| Compound | Space group | Method | Remark | Highest phonon wavenumber at q = 0 (without LO–TO splitting) [cm⁻¹] |
|---|---|---|---|---|
| BaGaS2F | P4/mmm | ML-r²SCAN | without LO-TO splitting | 389 |
| SrHfTa2O6 | Pmmm | ML-r²SCAN | without LO-TO splitting | 751 |
| NdFeO3 | Pnma | ML-r2SCAN+U | without LO-TO splitting | 658 |
| Hf3MoN3 | P42/mcm | ML-r²SCAN | without LO-TO splitting | 615 |